{"formula": "Nb3V2Ge3", "sg": "P6_3/mcm", "xc": "ML-r²SCAN", "magnitude of the spin polarisation of the Fermi-level density of states [%]": 0.1}